Surrogate-model predictions (not first-principles results)

With ML-r2SCAN+rVV10, we obtain for the (112) surface of Fr3Ca2I2Cl5 (I4/mmm) an ionization potential of 5.7 eV.

With ML-r2SCAN+rVV10, we obtain for the (11-2) surface of Mg7Sn2Hg3Se12 (C2) an ionization potential of 5.4 eV.

Calculations on a (001) slab of ThCu2La2MgO8 (P4/mmm, #123) with ML-r2SCAN yield an ionization potential of 5.3 eV.

With ML-r2SCAN+rVV10, we obtain for a (10-10) slab of Ba2ZnP2O8 (P-3m1, #164) an ionization potential of 5.4 eV.

Calculations on a (100) slab of Sb2Se2S (Pbcn, #60) with ML-r2SCAN+rVV10 yield an ionization potential of 5.5 eV.

Calculations on a (11-20) slab of CuCa3GaO5 (copper calcium gallium oxide) (P3m1, #156) with ML-r2SCAN yield an ionization potential of 3.5 eV.

Calculations on a (001) slab of Mg2NCl (I4_1/amd, #141) with ML-r2SCAN+rVV10 yield an ionization potential of 4.8 eV.

Calculations on a (010) slab of NdPO4 (C2/c, #15) with ML-r2SCAN (remark: 4f levels left out) yield an ionization potential of 7.3 eV.

With ML-r2SCAN, we obtain for the (11-24) surface of CuGeTeO6 (P-31c) an ionization potential of 7.2 eV.

With ML-r2SCAN, we obtain for a (010) slab of C15H18N2O2S (P-1, #2) an ionization potential of 5.1 eV.

With ML-r2SCAN+U+rVV10, we obtain for the (320) surface of Ba2Ag2O5 (Pna21) an ionization potential of 4.4 eV.

With ML-r2SCAN+rVV10, we obtain for a (11-1) slab of SnHF5 (C2/c, #15) an ionization potential of 10.3 eV.

Calculations on a (11-20) slab of Al4CdAs4S (R3m, #160) with ML-r2SCAN yield an ionization potential of 5.7 eV.

Calculations on a (110) slab of Tc5Mg6Ca4Na5N20 (P1, #1) with ML-r2SCAN yield an ionization potential of 3.7 eV.

With ML-r2SCAN+U, we obtain for a (50-1) slab of Tl3InO3 (thallium indium oxide) (P2_1/m, #11) an ionization potential of 4.7 eV.

Calculations on a (100) slab of Sr2SnSe4 (strontium tin selenide) (Pbam, #55) with ML-r2SCAN+rVV10 yield an ionization potential of 5.3 eV.

With ML-r2SCAN+rVV10, we obtain for the (201) surface of ThO(CO3) (Pmma) an ionization potential of 6.5 eV.

With ML-r2SCAN, we obtain for the (010) surface of SrPbO3 (P-1) an ionization potential of 5.3 eV.

With ML-r2SCAN, we obtain for the (10-14) surface of RbYTe2 (R-3m) an ionization potential of 4.6 eV.

Calculations on a (101) slab of CaCs4H4S (I4/m, #87) with ML-r2SCAN+rVV10 yield an ionization potential of 3.4 eV.

With ML-r2SCAN, we obtain for the (110) surface of Rb4SiS4 (P42/nmc) an ionization potential of 3.5 eV.

With ML-r2SCAN, we obtain for a (01-1) slab of C14H14N2 (P-1, #2) an ionization potential of 5.2 eV.

With ML-r2SCAN+rVV10, we obtain for the (110) surface of BaBeSnTe4 (Ama2) an ionization potential of 5.5 eV.

With ML-r2SCAN, we obtain for a (20-1) slab of BiCsSiO5 (C2/c, #15) an ionization potential of 5.2 eV.